PdPtZnP [F-43m, #216] was studied in ML-DFT (r2SCAN), where its solar-weighted absorptance of an optically thick sample equals 44.3 %.
Within ML-DFT (r2SCAN), Zr4Ti8Nb7Pt [P2/c, #13] is found to have a solar-weighted absorptance of an optically thick sample of 34.8 %.